Mg2Nb2O7 [P21/c], O monovacancy; ML-r2SCAN with HSE06 band edges (remark: further charges may be stable); transition level above valence band (+1/0) 4.08 eV
Hf3O3N2 [Cm], substitutional Mg impurity at the Hf site; ML-r2SCAN with HSE06 band edges (remark: further charges may be stable); transition level above valence band (+1/0) 0.68 eV
Mg2NbN3 [C2/c], substitutional Pr impurity at the Mg site; ML-DFT-HSE06 (remark: further charges may be stable; 4f levels left out); transition level above valence band (+1/0) 2.24 eV
Lu6WO12 [R-3], interstitial H; ML-r2SCAN with HSE06 band edges (remark: further charges may be stable); transition level above valence band (+1/0) 3.33 eV
HgRh2Se4 [Fd-3m], substitutional Br impurity at the Se site; ML-r2SCAN with HSE06 band edges (remark: further charges may be stable); transition level above valence band (+1/0) 0.95 eV
ScN [P63mc], interstitial N; ML-DFT-r2SCAN (remark: further charges may be stable); transition level above valence band (+1/0) 0.90 eV
Co4SSe3 [P-43m], substitutional H impurity at the S site; ML-DFT-HSE06 (remark: further charges may be stable); transition level above valence band (+1/0) 0.73 eV
VO(PO4) [P4/n], substitutional C impurity at the O site; ML-r2SCAN+rVV10 with HSE06 band edges (remark: further charges may be stable); transition level above valence band (+1/0) 2.22 eV